A fitted model's guesses for real and hypothetical materials (not first-principles results)

[ML-r2SCAN] orthorhombic Sr₆Rh₅Pd (Immm): imaginary part of the interband dielectric function at 1.5 eV = 17.1
[ML-r2SCAN] monoclinic Te₂Pd₂Sn (C2/c): imaginary part of the interband dielectric function at 1.5 eV = 27.5
[ML-r2SCAN] orthorhombic La₂Al (Pnma): imaginary part of the interband dielectric function at 1.5 eV = 33.8
[ML-r2SCAN] hexagonal Hg₂MnAl (P6₃/mmc): imaginary part of the interband dielectric function at 1.5 eV = 25.4
[ML-r2SCAN] Ba2Pd3P4 (P-4m2): imaginary part of the interband dielectric function at 1.5 eV = 10.4
[ML-r2SCAN] PtIn4 (I4/mmm): imaginary part of the interband dielectric function at 1.5 eV = 19.1
[ML-r2SCAN] monoclinic Hf₄ZrIn (C2/m): imaginary part of the interband dielectric function at 1.5 eV = 28.9
[ML-r2SCAN] cubic Zr₄Co₅Cu₁₀Rh₅ (P4̄3m): imaginary part of the interband dielectric function at 1.5 eV = 32.4